Rough figures, taken from calculations and perturbed at random

approximate r²SCAN predicts that Hf migration by the interstitial mechanism in Sc2O3 in Ia-3 (bixbyite, charge +2, unpaired electrons: 2) has a 3D migration barrier of 2.58 eV.
approximate r²SCAN predicts that B_i migration in fluorite-type nickel disilicide has a migration energy along at least the [1 0 0] direction of 0.24 eV.
approximate r²SCAN gives Mn_i migration in rutile germanium dioxide (triply positive, unpaired electrons: 4) a migration energy barrier along the [0 0 1] direction of 1.12 eV.
approximate HSE06 predicts that F_i migration in hexagonal lanthanum oxide (singly negative) has a (0 0 1) in-plane migration barrier of 0.84 eV.
approximate r²SCAN gives Si-vacancy-assisted migration of Si-site B in 4H-silicon carbide (doubly negative, unpaired electrons: 3) a (0 0 1) in-plane migration barrier of 3.1 eV.
approximate r²SCAN gives As migration by the interstitial mechanism in GaP in F-43m (zinc-blende, charge +1) a 3D migration barrier of 0.25 eV.
approximate r²SCAN predicts that Ca_i migration in monoclinic zirconia (doubly positive) has a (-1 0 2) in-plane migration barrier of 2.44 eV.
approximate r²SCAN gives Ge-vacancy-assisted migration of Ge-site O in diamond-cubic germanium (net charge 0) (remark: At the lowest form or the saddle a carrier is only weakly bound, and spreads over much of the supercell) a 3D migration barrier of 0.94 eV.
approximate HSE06 gives Zn-vacancy-assisted migration of Zn-site Sc in zinc-blende ZnSe (singly negative) a 3D migration barrier of 1.83 eV.
approximate r²SCAN predicts that Hf_i migration in zinc-blende ZnS (net charge +4) (remark: In r2SCAN a form with the displaced host atom further from the guest, or the host further rearranged, lies up to 0.3 eV below the lowest compact form) has a 3D migration barrier of 1.48 eV.
approximate HSE06 gives S_i migration in monoclinic hafnium oxide (doubly negative) (remark: r2SCAN's barrier changed by +0.62 eV from the smaller supercell to the larger, so it may not be converged in the cell's size; The r2SCAN search in 240 sites also met a path whose top is at only about 1.2 eV) a (1 0 0) in-plane migration barrier of 1.69 eV.
approximate r²SCAN predicts that Zn_i migration in tetragonal tin monoxide (net charge 0) has a (0 0 1) in-plane migration barrier of 0.16 eV.